| formula | symmetry | method | Im ε_inter at ħω = 0.75 eV |
|---|---|---|---|
| TaZr₂C₂N | P3̄m1 | ML-r2SCAN meta-GGA | 33 |